ML-r2SCAN+rVV10 predicts that P-3m1 HfTe2(0001) on R-3c Al2O3(0001), fit 2 (remark: this method failed a lab check) has a work of separation of 0.4 J/m^2.
ML-DFT-r2SCAN predicts that a (0 0 1)-oriented surface of K2Po2O5 (space group #12) has an ionization energy of 4.6 eV.